Estimates for ideal, clean interfaces

tetragonal MgSiAs$_2$(101) grown on tetragonal Cu$_2$ZnSiTe$_4$(001) by surrogate r2SCAN+rVV10 => work of separation 0.7 J/m²
cubic Ag(100) grown on cubic Cs(100) by surrogate r2SCAN+rVV10 => work of separation 0.8 J/m²
cubic Nb$_3$Au(110) grown on orthorhombic SrHfO$_3$(001) by surrogate r2SCAN+rVV10 (remark: this method failed a lab check: work of separation) => work of separation 2.3 J/m²
Pm-3n Mo3Si(111) on P-3m1 TiSe2(0001) by surrogate r2SCAN+rVV10 => work of separation 2.1 J/m²